Estimates, from a fitted model

For each compound: ML-estimated band gap E_g [eV]; ML-estimated volume per atom [Å³]; ML-estimated Youngs modulus [GPa]
Al1.36Tm0.64O3 = 6.7, 10.44, 280
NiAs11O18 = 3.4, 15.07, 49
In3RbSe5 = 2.1, 30.9, 29
Y0.99Eu0.01PO4 = 8.6, 11.95, 160
Ga2BV3O12 = 3.0, 12.80, 90
InRbTe2 = 1.9, 36.9, 27
KH0.75Tl0.25O = 3.4, 16.91, 25
Cs2CdSe2(H2O)2 = 3.0, 20.9, 21
Ga3Cs3Ge7S20 = 3.2, 25.7, 38
Sr2In2S5 = 2.9, 25.4, 56
HoBaAsO = 1.4, 23.9, 90
Ca2Li2Si3TeO12 = 5.1, 11.65, 130
In0.5Ga1.5HgSe4 = 1.9, 26.0, 51
Sr3In0.1Sc1.9Cu2S2O5 = 3.1, 15.43, 120
Mg2N3Sb [Cmc21] = 2.8, 13.43, 160
NaH4I0.25Br0.75O2 = 5.2, 13.76, 21
Ge0.31Sn0.69O2 = 3.9, 11.04, 280
Mg4GdB3O10 = 6.3, 10.18, 170
Sb0.1As0.9Ga = 1.1, 23.2, 110
Mn0.16Cd3.84As2Br3 = 1.9, 28.0, 34
CsP2H5S6 = 4.2, 20.7, 13
Ru2Ba2Se3O2 = 0.33, 20.8, 78
ZnCu2Si0.94Ge0.06S4 = 2.9, 18.26, 90
TiKAs2S8 = 1.7, 24.1, 28
Sn2Nd3S8Br = 1.8, 23.3, 70
Ta2GeO6 = 2.9, 12.34, 180
YbCr3S3Br6 = 1.4, 24.5, 38
B0.6P0.4 = 2.2, 11.04, 350
Te0.98S0.02 = 0.39, 33.9, 41
ZnTe4AlIn [I-4] = 1.8, 31.5, 47
H6VNO4 = 3.7, 8.95, 34
BaNa2Se2 = 3.2, 29.4, 46